This document contains no calculations or measurements, only machine-learned estimates of what each named method would give. Some random noise has been added.

For a system consisting of a pair of adjacent defects in ML WSe2 comprising a single Ti adatom and an adsorbed Cl atom, the estimated HSE06 neutral-pair binding energy is 4.3 eV.
For a Zr_i-Si_O pair in cuprite (Cu2O), the association energy for neutral pair from neutral constituents (positive if bound) expected from estimated HSE06 is about 1.4 eV.
[estimated HSE06] The binding energy (positive if they attract) (between neutral defects) for Au on La's site next to Sn on La's site in hexagonal La2O3 (P-3m1) is 3.8 eV.
The estimated HSE06 prediction for the binding energy (positive if they attract) (between neutral defects) of a tantalum–fluorine defect pair (Taᵢ–Fᵢ) in zinc-blende boron arsenide is 1.6 eV.
Result for substitutional Ti on the Si site complexed with substitutional Br on the C site in zinc-blende SiC, estimated HSE06 level, binding energy (positive if they attract) (between neutral defects): 0.87 eV.
